# Approximate values from a learned model for real and hypothetical materials

crystal & space group & system & functional & remark & result \\
\hline
a-Al$_{0.8}$La$_{0.2}$O$_{1.37}$N$_{0.15}$/4H-SiC heterojunction & - & - & ML-r²SCAN with hybrid band edges & a learned potential made the glass; this method failed a lab check & conduction band offset E$_{c}$(Al$_{0.8}$La$_{0.2}$O$_{1.37}$N$_{0.15}$) − E$_{c}$(4H-SiC) 1.0 eV \\
Ta6MoN7 & P-62m & - & ML-r²SCAN & - & ΔH$_{f}$ -1.2 eV atom⁻¹ \\
MoNBr$_{3}$ in bilayer form & - & - & ML-r²SCAN+rVV10 & this method failed a lab check & interfacial work of separation 0.18 J/m^2 \\
CaYZn3Ge4Rh & P-4m2 & - & ML-r²SCAN & - & modulus of rigidity (G) 32 GPa \\
CuBO$_{3}$ & R$\bar{3}$c & - & ML-r²SCAN+U & - & modulus of rigidity (G) 107 GPa \\
TiTaCrFe & F$\bar{4}$3m & - & ML-r²SCAN & - & plasma energy 4.9 eV \\
a-Si$_{0.69}$Al$_{0.31}$O$_{1.34}$N$_{0.34}$ & - & - & an ML model of a learned potential & - & density ρ 2.6 g/cm3 \\
Cr$_{2}$NiP$_{3}$(10$\bar{1}$) slab & C2/m & - & ML-r²SCAN & - & workfunction 5.0 eV \\
V$_{2}$Ti$_{9}$In & P4/mmm & - & ML-r²SCAN & - & plasma energy 2.1 eV \\
cubic KMgF$_{3}$(110) covered by cubic BaO(100) & - & - & ML-r²SCAN+rVV10 & this method failed a lab check & separation work 0.4 J/m^2 \\
SrY$_{7}$As$_{6}$S$_{2}$ & Pmmm & - & ML-r²SCAN+rVV10 & - & modulus of rigidity (G) 56 GPa \\
Rb$_{6}$BaCa$_{2}$Pa$_{2}$Sb$_{4}$O$_{21}$ & P$\bar{1}$ & Pa vacancy diffusion, ion charge: 2, path: the easiest & ML-HSE06 on a learned potential's paths & - & diffusion energy barrier 3.0 eV \\